Estimated by a model fitted to DFT

Compound, Space group, System, Functional, Result
zinc-blende GaAs, F-43m, Al on Ga's site next to a vacancy of As, estimated HSE, pairing energy for (Al_Ga–V_As)′ from Al_Ga^{×} + V_As′ (energy released on pairing) 0.11 eV
alpha-quartz GeO2, -, substitutional S impurity at the O site paired with a substitutional Hf impurity at the Ge site (S_O–Hf_Ge), ML-HSE, pairing energy for (Hf_Ge–S_O)^{•••} from Hf_Ge^{•} + S_O^{••} (energy released on pairing) 1.15 eV